# Values estimated by a neural network for possibly hypothetical materials

TaC(100) (Fm-3m) on a Lu2Si2O7(010) (C2/m) substrate by ML-r²SCAN+rVV10 (remark: this method failed a lab check) => work of separation per unit area 1.21 J/m^2
CdSe(111)A (F-43m) on a HoAuSn(100) (F-43m) substrate by ML-r²SCAN+rVV10 (remark: this method failed a lab check) => work of separation per unit area 1.44 J/m^2
Ta(110) (Im-3m) on a ZnO2H2(101) (P212121) substrate by ML-r²SCAN+rVV10 (remark: this method failed a lab check) => work of separation per unit area 2.26 J/m^2
LaRh2(110) (Fd-3m) on an Al2Ge2O7(110) (C2/c) substrate by ML-r²SCAN+rVV10 (remark: this method failed a lab check) => work of separation per unit area 1.95 J/m^2
CdP2(100) (Pna21) on a TaON(100) (P21/c) substrate by ML-r²SCAN+rVV10 (remark: this method failed a lab check) => work of separation per unit area 0.73 J/m^2
ZrSe3(001) (P21/m) on a KHgF3(110) (Pm-3m) substrate by ML-r²SCAN+rVV10 (remark: this method failed a lab check) => work of separation per unit area 0.31 J/m^2
V3Sb(110) (Pm-3n) on a Rb2PbCl6(100) (Fm-3m) substrate by ML-r²SCAN+rVV10 (remark: this method failed a lab check) => work of separation per unit area 2.31 J/m^2
CsCl(110) (Pm-3m) on a KHgF3(110) (Pm-3m) substrate by ML-r²SCAN+rVV10 (remark: this method failed a lab check) => work of separation per unit area 0.56 J/m^2